CoNi3Be5 (Cmmm) by ML-revTPSS => predicted bandgap energy 0.0 eV
V2Os3Al (P4/mmm) by ML-DFT (r2SCAN) => predicted bandgap energy 0.0 eV
Ba4Pt2CuZn (P-6m2) by ML-r2SCAN+rVV10 => predicted bandgap energy 0.0 eV
Sr3Li3MgMn4O15 (Cmc21) by ML-r2SCAN+U => predicted bandgap energy 0.6 eV
Sc4In7Cu22Te7S16 (P42/mmc) by ML-DFT (r2SCAN) => predicted bandgap energy 0.0 eV
ordered Y5Mg1.5Zn17.5Ag (P-1) by ML-DFT (r2SCAN) => predicted bandgap energy 0.0 eV
ordered NaW2O4I1.5Cl3.5 (P-1) by ML-DFT (r2SCAN) => predicted bandgap energy 0.7 eV
MoCr3H4 (P63/mmc) by ML-DFT (r2SCAN) => predicted bandgap energy 0.0 eV
Sc4Tl2FePd3Pt6 (R-3m) by ML-DFT (r2SCAN) => predicted bandgap energy 0.0 eV
Y3Sc12AlHgO5 (P-62m) by ML-r2SCAN+rVV10 => predicted bandgap energy 0.0 eV
KSr7Ti5V3N16 (P4mm) by ML-DFT (r2SCAN) => predicted bandgap energy 0.0 eV
ZnCo3Y7GeO16 (P1) by ML-r2SCAN+U => predicted bandgap energy 2.4 eV
La2SnBi5 (Cmmm) by ML-r2SCAN+rVV10 => predicted bandgap energy 0.0 eV
Rb8TiO6 (I-4) by ML-DFT (r2SCAN) => predicted bandgap energy 1.9 eV
ordered BaMg0.4Zn0.6Sn (Pmn21) by ML-DFT (r2SCAN) => predicted bandgap energy 0.0 eV
In15H14N4Ti4 (P-1) by ML-r2SCAN+rVV10 => predicted bandgap energy 0.0 eV
Mg2Ti5V5Co4C10 (P4/mmm) by ML-DFT (r2SCAN) => predicted bandgap energy 0.0 eV
Nb6W5Y (Pmmm) by ML-DFT (r2SCAN) => predicted bandgap energy 0.0 eV
La3Ga5HfO14 (P321) by ML-DFT (r2SCAN) => predicted bandgap energy 4.5 eV
Y2SiO4S (Pbcm) by ML-DFT (r2SCAN) => predicted bandgap energy 3.3 eV
Ca3YB24 (Cmmm) by ML-DFT (r2SCAN) => predicted bandgap energy 0.0 eV
SiReO4 (I41md) by ML-DFT (r2SCAN) => predicted bandgap energy 0.7 eV
Ca2Zn3Al (P-6) by ML-DFT (r2SCAN) => predicted bandgap energy 0.0 eV
Mg4Ti3Cu3Sn4O20 (P1) by ML-r2SCAN+rVV10 => predicted bandgap energy 0.2 eV
HfThO4 (I-4m2) by ML-DFT (r2SCAN) => predicted bandgap energy 4.8 eV
Cu2AgAu2 (P4/mbm) by ML-DFT (LDA) => predicted bandgap energy 0.0 eV
Sm3Ga2 (I4/mcm) by ML-DFT (r2SCAN) (remark: 4f levels left out) => predicted bandgap energy 0.0 eV
MnCrSe4 (P41) by ML-r2SCAN+rVV10 => predicted bandgap energy 0.0 eV
ThCr2Si2-type YIr2Si2 by ML-DFT (r2SCAN) => predicted bandgap energy 0.0 eV
C19H21NO3 (P1) by ML-r2SCAN+rVV10 => predicted bandgap energy 3.5 eV
ordered Rb0.25Na0.5Cs0.25Br (P2/m) by ML-r2SCAN+rVV10 => predicted bandgap energy 4.7 eV
La2SnO5 (Amm2) by ML-DFT (r2SCAN) => predicted bandgap energy 2.9 eV